Estimated by a model fitted to DFT

Q: What does ML-estimated r2SCAN+rVV10 give for Im-3m Cs(110) on Pm-3m BaZrO3(100) (remark: this method failed a lab check: work of separation)?
A: The ideal work of separation is 0.51 J/m².

Q: What does ML-estimated r2SCAN+rVV10 give for Fm-3m Ir(100) on P42/mcm AgTaF6(001) (remark: this method failed a lab check: work of separation)?
A: The ideal work of separation is 1.08 J/m².